Estimated by a model fitted to DFT

a hexagonal Pd2Si (11-21)/tetragonal Mo5Ge3 (101) stack was studied in surrogate r2SCAN+rVV10, where its separation work equals 3.36 J m-2. Within surrogate r2SCAN+rVV10, a bcc W (110)/orthorhombic SiSe2 (010) stack (remark: this method failed a lab check: work of separation) is found to have a separation work of 2.15 J m-2. a trigonal SnS2 (0001)/trigonal CaMg2Sb2 (0001) stack was studied in surrogate r2SCAN+rVV10, where its separation work equals 0.45 J m-2. Within surrogate r2SCAN+rVV10, a rhombohedral HgIn (01-12)/orthorhombic PtGe2 (010) stack is found to have a separation work of 1.53 J m-2. an antifluorite Na2O (110)/cubic CdF2 (110) stack was studied in surrogate r2SCAN+rVV10, where its separation work equals 1.92 J m-2. a cubic YbHg (110)/rock-salt SrPo (100) stack was studied in surrogate r2SCAN+rVV10 (remark: this method failed a lab check: work of separation), where its separation work equals 0.9 J m-2. a monoclinic Pd5B2 (100)/orthorhombic Si2N2O (100) stack was studied in surrogate r2SCAN+rVV10 (remark: this method failed a lab check: work of separation), where its separation work equals 2.98 J m-2. Fm-3m ScSe(100) on Pnma Sr2Sn(001) was studied in surrogate r2SCAN+rVV10 (remark: this method failed a lab check: work of separation), where its separation work equals 0.67 J m-2. Within surrogate r2SCAN+rVV10, P63/mmc La(0001) on Cmcm CaAg(001) is found to have a separation work of 1.51 J m-2. Within surrogate r2SCAN+rVV10, a CsCl-type PrCd (100)/α-MoGe2 (100) stack is found to have a separation work of 3.02 J m-2. a tetragonal FePt (100)/trigonal SrMg2As2 (10-11) stack was studied in surrogate r2SCAN+rVV10 (remark: this method failed a lab check: work of separation), where its separation work equals 1.6 J m-2. an orthorhombic PtGe2 (010)/α-BiNbO4 (010) stack was studied in surrogate r2SCAN+rVV10 (remark: this method failed a lab check: work of separation), where its separation work equals 0.83 J m-2.